Properties predicted by machine learning for known or invented materials (not first-principles results):

crystal, symmetry, case, functional, remark, result
AlCaF₂HLiO₅P, "P2₁/m, no. 11", -, ML-r²SCAN, -, predicted band gap Eg 6.6 eV
CsLaSeTe (100), "F4̄3m, no. 216", -, ML-r2SCAN+rVV10, -, ionization potential (IP) 4.3 eV
Ca2P4S9, Cmcm, "(100) surface, from the bulk band edges", ML-r²SCAN, -, ionization potential (IP) 6.2 eV
I41/amd MoB(001) on I-4 ZnAl2Te4(001), -, -, ML-r2SCAN+rVV10, this method failed a lab check, work of interfacial separation 1.3 J/m^2
PtGe/CdTe(001), -, -, ML-r²SCAN, -, specific interface energy γi 0.8 J/m^2
BaSr3HfSnO7S, C2/m, -, ML-r2SCANh, without LO-TO splitting, highest Γ-point phonon frequency 739 1/cm
In₃Se₂Zn, "P4/mmm, no. 123", -, ML-r²SCAN, -, bare plasma frequency ωpl 5.1 eV
Ta18FeCuNiW2, Imm2, -, ML-r²SCAN, -, heat of formation 0.0 eV per atom